A fitted model's guesses for known or invented materials (not first-principles results):

Calculations on AgSc5Se8 (F-43m) with ML-hybrid DFT (HSE06) yield an estimated energy gap of 2.07 eV.
Calculations on IrNi4Pd4Zn (R3m) with ML-HSE06+D3 yield an estimated energy gap of 0.00 eV.
With ML-hybrid DFT (HSE06), we obtain for Ca12Cs4H13O5Ti (P-1) an estimated energy gap of 1.09 eV.
Calculations on Cu4NiO12Y3 (Pm) with ML-hybrid DFT (HSE06) yield an estimated energy gap of 0.24 eV.
With ML-hybrid DFT (HSE06), we obtain for CaMo2O4 (Cm) an estimated energy gap of 2.35 eV.
With ML-hybrid DFT (HSE06), we obtain for Sr3Sc2MoS9 (C2/m) an estimated energy gap of 0.64 eV.
With ML-hybrid DFT (HSE06), we obtain for AgSbSe3Zn (P21/m) an estimated energy gap of 1.41 eV.
With ML-DD-RSH-CAM with spin-orbit coupling, we obtain for Al6As2Se10ThTl4 (P-6m2) an estimated energy gap of 1.83 eV.
With ML-hybrid DFT (HSE06), we obtain for As4B3Ba2Mg2N3Zn2 (P321) an estimated energy gap of 1.40 eV.
With ML-hybrid DFT (HSE06), we obtain for AlFe2Mn2SiTi2 (P-4m2) an estimated energy gap of 0.00 eV.
With ML-hybrid DFT (HSE06), we obtain for Gd2Ni2O5 (R32) an estimated energy gap of 3.79 eV.
Calculations on Ga11H12N13Sr6Y2 (P-1) with ML-hybrid DFT (HSE06) yield an estimated energy gap of 3.51 eV.